{"compound": "AgC₆OF₅", "space_group": "P1̄", "method": "ML-r2SCAN+rVV10", "elastic constant C13 [GPa]": 15}